These notes report only estimates from a machine-learned model of what the named methods would give, not calculations or measurements. Some random noise has been added.

The predicted relaxed interfacial work of separation for the AgMg (110)/MoB2 (10-14) junction incorporating 4.3e14 atoms/cm² of N (remark: this method has passed no lab check, and failed one on pairs that react), using surrogate r2SCAN+rVV10, is about 2.95 J/m².
The entry for the Au (001)/VN (110) interface after the addition of O at 5.6 atoms per nm² (remark: not checked against measurements) records the surrogate r2SCAN relaxed work of separation (cost per unit area of detaching the film, with the impurity on the more favourable face) as 0.5 J/m².
What does surrogate r2SCAN give for the work of separation after relaxation of an interface holding an amount of S equivalent to 1/4 ML between Co (0001) and corundum-structured In2O3 (01-12) (remark: not checked against measurements)? about 0.5 J/m².
When Al3Sc (111) bonded to Al-terminated V2AlC (0001) with Cl at an areal density of 4.3 nm^-2 in between (remark: not checked against measurements) is treated with surrogate r2SCAN, the relaxed work of separation is about 0.0 J/m².
The surrogate r2SCAN work of separation for an interface holding C at a coverage of 1.21 ML between In (101) and VN (001) (remark: not checked against measurements) is 0.0 J/m².
Surrogate r2SCAN+rVV10 predicts the film-substrate work of separation (including relaxation, with the impurity remaining on the surface where it is more stable) for Ti (0001) on ZnF2 (100) with a sheet density of 6.8e14 S atoms per cm² trapped beneath the film (remark: this method has passed no lab check, and failed one on pairs that react) to be 1.8 J/m².
The surrogate r2SCAN+rVV10 value of the relaxed work of adhesion for a layer of Pt (111) on a substrate of Ni2B (101) with N at 1/3 monolayer coverage sandwiched between them (remark: this method has passed no lab check, and failed one on pairs that react) is about 3.0 J/m².
Method: surrogate r2SCAN; property: work of adhesion (energy per area to part the interface into relaxed surfaces, leaving the impurity where the energy is lower); structure: Tl (0001) on Mo2C (110) with F at a dose of 6.7e14 cm^-2 trapped beneath the film (remark: not checked against measurements); value: 0.5 J/m².
System: Pd (111)/RuO2 (100) with C at a coverage of 1 ML between film and substrate (remark: this method has passed no lab check, and failed one on pairs that react); functional: surrogate r2SCAN+rVV10; relaxed work of separation (impurity left on the energetically preferred surface): about 2.09 J/m².
The surrogate r2SCAN+rVV10 functional places the separation energy per unit area (after relaxation, impurity kept on the side that minimizes the energy) for the Ir (111)/corundum-structured Al2O3 (01-12) stack with an amount of Mg equivalent to 0.40 ML between the layers (remark: this method failed a lab check: a work of adhesion's change between two substrates) at about 2.1 J/m².
Going by surrogate r2SCAN+rVV10, the film-substrate work of separation (including relaxation, with the impurity remaining on the surface where it is more stable) for Au (111) on IrO2 (110) with S at a coverage of 0.33 ML between them (remark: this method has passed no lab check, and failed one on pairs that react) should be about 1.1 J/m².
The surrogate r2SCAN relaxed adhesion energy (work per area to split the interface, minimized over which surface keeps the impurity) for In (101)/Mo-terminated Mo2B (001) with C impurities at 8.7e14 cm⁻² between film and substrate (remark: not checked against measurements) is 1.17 J/m².
System: baddeleyite-structured HfO2 (001) covered first with 7.6e14 atoms/cm² of N and then with Pt (111) (remark: not checked against measurements); functional: surrogate r2SCAN; work of separation (relaxed separated slabs minus the joined interface, per unit area, with the impurity on its preferred side): about 0.10 J/m².
